Estimates from a network trained on simulations for real and hypothetical materials (not first-principles results).

## orthorhombic Zn2Ti2Sc (131) in Cmcm
ML-r2SCAN results
γ_surf: 1.69 J m-2

## P6/mmm HfB2(10-11)/Pnma GeSe(001) interface
ML-r2SCAN+rVV10 results
remark: this method failed a lab check
W_sep: 1.45 J m-2

## InGaH2F8 in P21/c
ML-r2SCAN+rVV10 results
predicted bandgap energy: 5.77 eV

## orthorhombic Sc6GeIr4Ru3 in Pmm2
ML-HSE06 results
predicted bandgap energy: 0.00 eV

## monoclinic ordered Rb2Ba1.5Sr1.5Br4Cl4 in Cm
ML-r2SCAN+rVV10 results
predicted bandgap energy: 5.19 eV

## Pnna BiNbO4(010)/F-43m DyNiSb(100) stack
ML-r2SCAN+rVV10 with HSE06 band edges results
remark: 4f levels left out
E_v(BiNbO4) - E_v(DyNiSb): -3.35 eV

## monoclinic CdYLiNa3Cl21 in P21/c
ML-r2SCAN+rVV10 results
hole mass: 8.6 m_0

## YTe/c-BN(001)
ML-r2SCAN results
specific interfacial energy: 3.12 J m-2

## rhombohedral BaP2SeO8 in R-3
ML-r2SCAN results
hole mass: 4.5 m_0

## Pm-3m KMgF3(110)/R-3m AgInO2(01-12) stack
ML-r2SCAN+rVV10 with HSE06 band edges results
E_v(KMgF3) - E_v(AgInO2): -4.39 eV

## amorphous Ti0.8Y0.2O1.9/4H-SiC gate stack
ML-r2SCAN with hybrid band edges results
remark: a learned potential made the glass; this method failed a lab check
E_c(Ti0.8Y0.2O1.9) - E_c(4H-SiC): -0.41 eV

## triclinic Zn12ScSm3N12 in P1, manganese at the zinc position
ML-HSE06 results
remark: further charges may be stable; 4f levels left out
E(0/+1) - E_VBM: 0.82 eV